LiBeAlSe₃ (Cc) was studied in ML-r²SCAN, where its r2SCAN high-frequency relative permittivity equals 5.00. Within ML-r²SCAN, LiLaY3Ag3S8 (C2) is found to have a r2SCAN high-frequency relative permittivity of 6.55. Within ML-r²SCAN, FrBrF6 (R-3) is found to have a high-frequency relative permittivity of 2.49. Within ML-HSE, CuSe2O2N2H10Br2 (P-1) is found to have a high-frequency relative permittivity of 3.56. PbCo2(HPO3)3 (Cm) was studied in ML-r²SCAN+U and HSE06, where its high-frequency relative permittivity equals 3.19. Within ML-r²SCAN, FrSbTe₃P₂O₁₅ (P312) is found to have a r2SCAN high-frequency relative permittivity of 3.29. Within ML-HSE, WO(VO4) (Pna21) is found to have a high-frequency relative permittivity of 5.24. Within ML-r²SCAN, MgTiN₂ (Pnma) is found to have a high-frequency relative permittivity of 7.85. TlCuZn₁₂S₁₄ (P3̄) was studied in ML-r²SCAN, where its high-frequency relative permittivity equals 6.68. Within ML-r²SCAN+U+rVV10 and HSE06, K₂WF₆ (Ama2) is found to have a high-frequency relative permittivity of 2.17. LaY₃As₄O₁₂ (I23) was studied in ML-r²SCAN+U, where its high-frequency relative permittivity equals 3.77. barium pyrophosphate (Ba₂P₂O₇) (C2/m) was studied in ML-HSE, where its high-frequency relative permittivity equals 2.53.